Estimated by a model fitted to DFT

compound, symmetry, system, functional, remark, result
wurtzite ZnO, P63mc, pair made of sulfur on the oxygen site and a vanadium interstitial defect, estimated HSE06, shallow levels aren't counted, triple donor level (+3/+2) above Ev 1.23 eV
baddeleyite-type HfO2, -, pair made of iodine on the oxygen site and tungsten on the hafnium site, ML-HSE06, shallow levels aren't counted, transition level (0/−2) above Ev 4.95 eV
zinc-blende GaAs, -, pair made of zinc on the gallium site and a nitrogen interstitial defect, ML-HSE06, shallow levels aren't counted, double acceptor level (−1/−2) above Ev 1.18 eV
zinc-blende InP, F-43m, Cd on In's site next to interstitial Cl, ML-predicted HSE06, shallow levels aren't counted, transition level (0/−2) above Ev 1.23 eV
ZrSiO4, I41/amd, pair made of lanthanum on the zirconium site and an oxygen-on-silicon antisite defect, surrogate HSE06, shallow levels aren't counted, double donor level (+2/+1) above Ev 0.07 eV
theta-Al2O3, C2/m, pair made of calcium on the aluminum site and zirconium on the aluminum site, ML-HSE06, shallow levels aren't counted, double donor level (+2/+1) above Ev 0.08 eV
hexagonal La2O3, -, pair made of calcium on the lanthanum site and nitrogen on the oxygen site, surrogate HSE06, shallow levels aren't counted, double acceptor level (−1/−2) above Ev 2.55 eV
alpha-quartz SiO2, P3221, interstitial Cu next to interstitial O, surrogate HSE06, shallow levels aren't counted, acceptor level (0/−1) above Ev 3.94 eV
zinc-blende CdTe, F-43m, Ba on Cd's site next to P on Te's site, surrogate HSE06, shallow levels aren't counted, transition level (+1/−1) above Ev 0.23 eV
2H-AlN, -, pair made of carbon on the nitrogen site and a carbon interstitial defect, estimated HSE06, shallow levels aren't counted, donor level (+1/0) above Ev 3 eV
monoclinic ZrO2, P21/c, pair made of carbon on the oxygen site and a vacancy on the zirconium sublattice, surrogate HSE06, shallow levels aren't counted, acceptor level (0/−1) above Ev 3.37 eV
bromellite (BeO), -, pair made of lanthanum on the beryllium site and titanium on the beryllium site, estimated HSE06, shallow levels aren't counted, triple acceptor level (−2/−3) above Ev 9.19 eV
wurtzite GaN, -, pair made of a vacancy on the gallium sublattice and a lithium interstitial defect, estimated HSE06, shallow levels aren't counted, double acceptor level (−1/−2) above Ev 1.47 eV
MgO, Fm-3m, Li on Mg's site next to Te on O's site, estimated HSE06, shallow levels aren't counted, acceptor level (0/−1) above Ev 2.31 eV
β-Ga2O3, C2/m, K on Ga's site next to interstitial O, surrogate HSE06, shallow levels aren't counted, acceptor level (0/−1) above Ev 1.52 eV
InGaZnO4 (indium gallium zinc oxide), P2/m, "pair made of aluminum on the gallium site and calcium on the gallium site, an ordered alloy", surrogate HSE06, shallow levels aren't counted, acceptor level (0/−1) above Ev 0.56 eV
hexagonal BN, -, pair made of gallium on the boron site and zinc on the boron site, ML-estimated HSE06, shallow levels aren't counted, donor level (+1/0) above Ev 0.53 eV
cubic diamond (C), -, pair made of ruthenium at a substitutional site and a monovacancy, estimated HSE06, shallow levels aren't counted, double acceptor level (−1/−2) above Ev 5.08 eV
rutile GeO2, P42/mnm, pair made of beryllium on the germanium site and a nitrogen interstitial defect, estimated HSE06, shallow levels aren't counted, acceptor level (0/−1) above Ev 2.08 eV
cubic CaF2, -, pair made of hafnium on the calcium site and hafnium on the calcium site, ML-HSE06, shallow levels aren't counted, donor level (+1/0) above Ev 8.1 eV
zinc-blende SiGe, -, "pair made of oxygen on the silicon site and a vacancy on the germanium sublattice, an ordered alloy", estimated HSE06, shallow levels aren't counted, double acceptor level (−1/−2) above Ev 0.95 eV
rhombohedral perovskite LaAlO3, -, pair made of tungsten on the lanthanum site and zirconium on the aluminum site, estimated HSE06, shallow levels aren't counted, donor level (+1/0) above Ev 4.56 eV
rutile TiO2, P42/mnm, pair made of tungsten on the titanium site and a vacancy on the titanium sublattice, surrogate HSE06, shallow levels aren't counted, transition level (+2/−2) above Ev 0.93 eV
diamond cubic Si, Fd-3m, interstitial Cl next to interstitial F, estimated HSE06, shallow levels aren't counted, transition level (+2/0) above Ev 0.22 eV
bixbyite In2O3, Ia-3, P on In's site next to Ti on In's site, surrogate HSE06, shallow levels aren't counted, transition level (+3/+1) above Ev 2.3 eV
HfZrO4 (hafnium zirconium oxide), Pc, "pair made of scandium on the zirconium site and tungsten on the zirconium site, an ordered alloy", ML-estimated HSE06, shallow levels aren't counted, donor level (+1/0) above Ev 3.31 eV
zinc-blende GaSb, F-43m, pair made of scandium on the gallium site and tungsten on the gallium site, ML-predicted HSE06, shallow levels aren't counted, acceptor level (0/−1) above Ev 0.72 eV
alpha-SnO, P4/nmm, pair made of iron on the tin site and hafnium on the tin site, ML-predicted HSE06, shallow levels aren't counted, donor level (+1/0) above Ev 0.36 eV
cubic ZnS, -, pair made of calcium on the zinc site and a vacancy on the sulfur sublattice, ML-predicted HSE06, shallow levels aren't counted, transition level (+2/0) above Ev 1.52 eV
bixbyite Sc2O3, -, pair made of beryllium on the scandium site and indium on the scandium site, ML-estimated HSE06, shallow levels aren't counted, donor level (+1/0) above Ev 0.91 eV
β-Si3N4, -, pair made of calcium on the silicon site and iron on the silicon site, estimated HSE06, shallow levels aren't counted, double acceptor level (−1/−2) above Ev 1.89 eV